Approximate values: calculated results with some random noise added.

Approximate DFT (r2SCAN) | Sn in place of Ge or Si at the interface of Ge on Si(111) (1.95×10¹⁴ per cm²) | segregation energy (from the interior of Ge) | 0.0 eV
Evaluating the segregation energy from the bulk for As for Si in the film (site 7, with 4 Ti, 2 Ge and 2 Si as neighbours) at a contact of amorphous Ti0.33(Si,Ge)0.67 on Si0.5Ge0.5, sample 4 with approximate r2SCAN (VASP, relaxed) gives -1.03 eV.
Result for Sb in place of Ge or Si at the interface of Ge on Si(111) (1.95×10¹⁴ per cm²), approximate hybrid DFT (HSE06) level, partition energy (inside Ge less inside Si): about 0.17 eV.
In the approximate hybrid DFT (HSE06) description of C on O's site next to Mo on In's site in bixbyite In2O3 (Ia-3) (remark: a level of C_O–Mo_In may be missing), the transition level below conduction band (+3/+1) is about 0.82 eV.
Our approximate DFT (r2SCAN) estimate of the segregation energy (from the interior of Si0.75Ge0.25) for Te in place of Ge or Si at the interface of Si on Si0.75Ge0.25(001) (1.66×10¹⁴ per cm²) (remark: the alloy is an ordered stand-in) is about -0.11 eV.
Result for Hf migration by the vacancy mechanism in In2O3 (Ia-3, bixbyite, on In's site, paired with a vacancy of In, charge -2), approximate hybrid DFT (HSE06) level, top of the highest hop in which the guest moves: about 2.8 eV.
[approximate DFT (r2SCAN)] The migration barrier (within the (0 0 1) plane) for migration of the beryllium interstitial in ZnO (charge state +2) is 0.51 eV.
The shift of the electron barrier for sample 3 of the junction between amorphous Ni0.50Si0.50 and the underlying Si with one As atom in an interstice of the film (site 2, coordination shell of 1 Ni and 6 Si), according to approximate HSE06 + SOC, is -0.21 eV.
Note that the approximate hybrid DFT (HSE06) shift of the band offsets (In0.25Ga0.75N less GaN) for the Al-for-Ga or Al-for-In substitution at the heterointerface of In0.25Ga0.75N on (0001)-oriented GaN (2.85·10¹⁴ at./cm²) is 0.0 eV.
Density functional theory with approximate r2SCAN+rVV10 puts the work of separation for rhombohedral NiS (11-20) on a tetragonal Ni3P (110) substrate at 1.96 J/m².
Our approximate hybrid DFT (HSE06) estimate of the metastable transition level below conduction band (+6/+5) for a carbon–tungsten defect pair (C_O–W_Hf) in monoclinic HfO2 (remark: C_O–W_Hf(+5) has rearranged away from the named sites; C_O–W_Hf can rearrange into a lower defect) is about 4.6 eV.
The value we adopt for the approximate r2SCAN with HSE06 band edges electron barrier of TiAl in contact with O-terminated diamond (001) (remark: this method failed its lab check) is 3.33 eV.
Approximate hybrid DFT (HSE06) puts the migration barrier (within the (0 0 1) plane) for migration of the zinc interstitial in hexagonal BN (charge state 0) at 0.74 eV.
